Surrogate-model predictions

formula, symmetry, system, functional, result
diamond cubic Si, Fd-3m, Ni interstitial directly beside Ag occupying one Si site, ML-HSE06, "complex binding energy, Ag_Si(-1) + Ni_i(0) → Ag_Si–Ni_i(-1) 0.9 eV"
zinc-blende InP, -, Ti atom at an interstitial site in the +1 charge state, surrogate HSE06, energy barrier for diffusion (excluding formation) 1.37 eV
monoclinic ZrO2, -, La_Zr-O_i complex, ML-HSE06, binding energy (positive if they attract) (between neutral defects) 1.01 eV
wurtzite BeO, -, mobile interstitial Hf in charge state +4, surrogate r2SCAN, activation energy for migration 3.03 eV